Estimates for ideal, clean interfaces

Calculations on Pb-terminated PbTiO<sub>3</sub>(100) (tetragonal perovskite type) covered by K(110) with ML-r2SCAN+rVV10 (remark: this method failed a lab check: a work of adhesion's change between two substrates) yield a work of separation W<sub>sep</sub> of 0.53 J m⁻².
Calculations on Pnma Ni2Si(100) on Immm LiC(011) with ML-r2SCAN+rVV10 (remark: this method failed a lab check: work of separation) yield a work of separation W<sub>sep</sub> of 2.66 J m⁻².
Calculations on Pd<sub>3</sub>B(001) (Pnma) on top of Ga<sub>2</sub>AsP(100) (P-4m2) [zincblende (110)] with ML-r2SCAN+rVV10 (remark: this method failed a lab check: work of separation) yield a work of separation W<sub>sep</sub> of 1.97 J m⁻².
With ML-r2SCAN+rVV10, we obtain for Pnma Ni2Si(001) on P63/mmc Pt2B(0001) a work of separation W<sub>sep</sub> of 4 J m⁻².